Hf2SiO6 [P42/mnm], (201) surface by ML-r2SCAN → surface energy 1.15 J/m²
Ga5Pd4Ge6 [Immm] by ML-r2SCAN → estimated band gap 0.00 eV